At the ML-r2SCAN+rVV10 level, Al2Zn7Cd3S13 (P-1) (remark: without LO-TO splitting) shows a top zone-centre optical mode of 457 cm^-1. At the ML-r2SCAN+rVV10 level, tetragonal MgCd2As2 (I4_1/acd, tetragonal) (remark: without LO-TO splitting) shows a top zone-centre optical mode of 271 cm^-1.